# Machine-learning estimates for real and hypothetical materials (not calculations)

| Formula | Theory | Remark | Work of separation [J/m²] |
|---|---|---|---|
| TbMg(110)/ZrIr3(110) | ML-r2SCAN+rVV10 | this method failed a lab check | 4.7 |
| I4/mmm In(101) on I4/mcm TlInSe2(100) | ML-r2SCAN+rVV10 | this method failed a lab check | 0.4 |
| ZnSnO3(11-20)/Cu3Ge(001) | ML-r2SCAN+rVV10 | this method failed a lab check | 1.6 |
| SrS(100)/K2AgSb(110) (F-43m) | ML-r2SCAN+rVV10 | this method failed a lab check | 0.5 |
| K2PtS2(011)/ZnTiO3(0001) | ML-r2SCAN+rVV10 | this method failed a lab check | 0.9 |
| F-43m CdTe(110) on P42/mnm RuO2(101) | ML-r2SCAN+rVV10 | this method failed a lab check | 0.7 |
| P-3m1 MgI2(0001) on Cmc21 K2Se3(110) | ML-r2SCAN+rVV10 | this method failed a lab check | 0.2 |
| Sb2Te2Se(0001)/SnSe(100) (Pnma) | ML-r2SCAN+rVV10 | this method failed a lab check | 0.3 |
| NaInS2(10-14)/LiI(111) | ML-r2SCAN+rVV10 | this method failed a lab check | 0.4 |
| R-3m NaTmS2(0001) on P3221 SiO2(01-11), fit 4 | ML-r2SCAN+rVV10 | this method failed a lab check | 0.5 |
| Hf3Te2(001)/NiSb2(101) | ML-r2SCAN+rVV10 | this method failed a lab check | 0.4 |
| MnSb(10-10)/Cu2ZnSnS4(100) | ML-r2SCAN+rVV10 | this method failed a lab check | 1.3 |
| Pmmn Cu3Al(100) on Fm-3m Na2Te(111) | ML-r2SCAN+rVV10 | this method failed a lab check | 0.5 |
| P-31m Ta2N(10-10) on Pnma CaH2(001) | ML-r2SCAN+rVV10 | this method failed a lab check | 2.1 |
| AuSn(0001)/VIr3(110) | ML-r2SCAN+rVV10 | this method failed a lab check | 3.6 |
| Nb3B4(001)/WSe2(0001), lattice match 2 | ML-r2SCAN+rVV10 | this method failed a lab check | 1.4 |
| IrSi(011)/Na2Se(111) | ML-r2SCAN+rVV10 | this method failed a lab check | 0.7 |
| t-HfO2(101)/LaBO3(100), lattice match 2 | ML-r2SCAN+rVV10 | this method failed a lab check | 1.7 |
| Fe3Al2Si4(001)/SnO2(100), lattice match 2 | ML-r2SCAN+rVV10 | this method failed a lab check | 3.0 |
| CoS2(100)/InGaN2(010) [wurtzite (10-10)] | ML-r2SCAN+rVV10 | this method failed a lab check | 1.3 |
| Co2Si(100)/Ba3SiO5(001) | ML-r2SCAN+rVV10 | this method failed a lab check | 1.6 |
| YN(100)/V2B3(010) | ML-r2SCAN+rVV10 | this method failed a lab check | 2.5 |
| AlP(110)/SrZn2As2(10-11) | ML-r2SCAN+rVV10 | this method failed a lab check | 0.6 |
| Fm-3m Au(111) on Fm-3m LaS(100), fit 2 | ML-r2SCAN+rVV10 | this method failed a lab check | 1.9 |